Machine-learning estimates, not calculations

α-gallium nitride, Ga$_{\mathrm{i}}$–O$_{\mathrm{N}}$ pair by ML-predicted HSE06 → binding energy for O$_{\mathrm{N}}^{•}$ + Ga$_{\mathrm{i}}^{•••}$ ⇌ (O$_{\mathrm{N}}$-Ga$_{\mathrm{i}}$)$^{••••}$ (isolated defects minus complex) -1.9 eV
hexagonal boron nitride, F$_{\mathrm{N}}$–C$_{\mathrm{N}}$ pair by ML-estimated HSE06 → binding energy for Fermi level at the valence band maximum (isolated defects minus complex) 0.38 eV